Estimates for ideal, clean interfaces

- hexagonal WN(0001)/tetragonal TaO₂(100): ML-predicted r2SCAN+rVV10 work of separation 3.4 J m⁻²
- cubic HfPdSn(110)/tetragonal Ga₂AsP(100) [zincblende (110)]: ML-predicted r2SCAN+rVV10 work of separation 1.9 J m⁻²
- cubic CdS(100)/cubic CaSe(100): ML-predicted r2SCAN+rVV10 work of separation 0.9 J m⁻²
- fcc Al(111)/tetragonal Nb₅Se₄(100): ML-predicted r2SCAN+rVV10 work of separation 0.6 J m⁻²